Estimates, from a fitted model

# ML-estimated stiffness coefficient C44 [GPa]; ML-estimated Young's modulus [gigapascals]; ML-estimated shear modulus [GPa]; ML-estimated ΔH_f [eV/atom]
Mn2Rh3Ir3 180 350 138 -0.20
Mn2.43Fe0.47Ca0.12Al0.396In1.584Si3O12 70 170 70 -2.61
VCO3 58 160 62 -1.98
Mn2.83Sn1.17 49 100 39.1 -0.08
Ni9PtSi2 110 230 84 -0.35
Pr8Ga5PO22 58 140 55 -3.20
Ge0.93Sn0.07 55 110 45.3 -0.01
AlC2 31 190 75 0.19
Ba4TmSi10N17 90 230 94 -1.45
Ti2Mo 39 110 42.6 -0.10
CsInBr4 4.7 13 5.1 -1.44
Y2CrAl4Ge2 47 110 44.7 -0.57
SiHF5 7.5 20 8.9 -2.87
TiCdSn2O7 74 210 79 -2.18
Al0.8Co6.31Rh0.01W0.88 160 270 101 -0.10
NiN2O4 24 59 22.9 -0.50
Zn3Al2(TiO4)3 90 220 81 -2.90
Mn0.6Fe0.4Si 110 280 106 -0.36
BaClBr 14 36 14.7 -2.83
Ba2.85Ca0.15In2F12 22 66 26.8 -3.54
CaOsF6 19 30 12.5 -2.67
Fm-3m CoAlCu2 110 190 72 -0.21
Se0.98Au0.02 16 24 9.3 0.04
Li0.94Ti0.06 9 11 4.78 0.01
TiInCo2 100 190 75 -0.35
Hg2Ge 14 35 13.0 0.09
Eu2H3I 19 52 21.2 -1.05
Os3As 90 300 117 0.12
MnCu2Pb 44 58 21.2 0.05
IrNbV 100 280 103 -0.40
Mo0.97Fe0.03 110 320 122 0.00
LuSi3 (No. 221) 60 130 49.2 -0.33